Estimates from a network trained on simulations for possibly hypothetical materials.

beryllium zinc selenide (BeZnSe2) (R3m)
functional: ML-r2SCAN+rVV10
hole effective mass mh*: 0.60 m0

K3Y4SnBiS10 (C2/m)
functional: ML-r2SCAN+rVV10
hole effective mass mh*: 2.35 m0

Cs4Fr2H14K5Rb3 (Cc)
functional: ML-r2SCAN+rVV10
hole effective mass mh*: 1.65 m0

potassium gallium chloride (KGaCl3) (P21/c)
functional: ML-r2SCAN+rVV10
hole effective mass mh*: 7.6 m0

NTe3Y3 (P21/c)
functional: ML-r2SCAN+rVV10
hole effective mass mh*: 0.46 m0

B2BaBe2F2MgO6 (P-3c1)
functional: ML-r²SCAN
hole effective mass mh*: 3.7 m0

barium strontium indium fluoride (BaSrInF7) (Pnma)
functional: ML-r²SCAN
hole effective mass mh*: 17.3 m0

Fe5H2MoN2O6 (C2/c)
functional: ML-r2SCAN+rVV10
hole effective mass mh*: 9.1 m0